Estimates for ideal, clean interfaces

| compound | theory | remark | ideal work of separation (W_sep) [J/m2] |
|---|---|---|---|
| film of SrMg2As2(0001) on LaN(100) | surrogate r2SCAN+rVV10 | - | 1.25 |
| film of Ho(0001) on MgCu2(111) | surrogate r2SCAN+rVV10 | - | 3.16 |
| film of YGa2(10-11) on KErTe2(0001) | surrogate r2SCAN+rVV10 | this method failed a lab check: work of separation | 0.33 |
| film of RuGa2(001) on InSe(0001) (P63/mmc) | surrogate r2SCAN+rVV10 | - | 0.68 |
| film of Ru5Si3(010) on NdCd(110) | surrogate r2SCAN+rVV10 | - | 3.6 |
| P42/mnm ZnF2(100) on F-43m CdTe(111)A | surrogate r2SCAN+rVV10 | - | 0.45 |
| C2/m Sr2Ru3O10(10-1) on Pnma SrSnO3(010) | surrogate r2SCAN+rVV10 | this method failed a lab check: work of separation | 1.87 |
| film of MgB2(10-11) on SnTe(111) | surrogate r2SCAN+rVV10 | this method failed a lab check: work of separation | 0.91 |